Ba2CuAu (Pmc21)
functional: ML-r2SCAN meta-GGA
minimum plasma energy ħω_p: 2.11 eV

rhombohedral Ti₂Al₂GaGe (R3m, rhombohedral)
functional: ML-r2SCAN meta-GGA
minimum plasma energy ħω_p: 2.91 eV

rhombohedral Ba₂Cu₂Zn₁₅ (R-3m, rhombohedral)
functional: ML-r2SCAN meta-GGA
minimum plasma energy ħω_p: 3.82 eV

Ru3Ni3Si2 (R3m)
functional: ML-r2SCAN meta-GGA
minimum plasma energy ħω_p: 2.60 eV

orthorhombic HfMo₂LaAg₂Sn₃ (Amm2, orthorhombic)
functional: ML-r2SCAN meta-GGA
minimum plasma energy ħω_p: 1.76 eV

Cr5NiIr4 (P4/mmm)
functional: ML-r2SCAN meta-GGA
minimum plasma energy ħω_p: 3.55 eV

rhombohedral Ta₄MnV₄Ru (R3m, rhombohedral)
functional: ML-r2SCAN meta-GGA
minimum plasma energy ħω_p: 2.75 eV

orthorhombic Sc₃Zn₃Al₈ (Immm, orthorhombic)
functional: ML-r2SCAN meta-GGA
minimum plasma energy ħω_p: 3.22 eV